Output of a DFT surrogate for known or invented materials (not calculations).

When PtScRbTeO7 [Ima2, No. 46] is calculated with ML-PBEsol, the bulk elastic modulus is 130 GPa.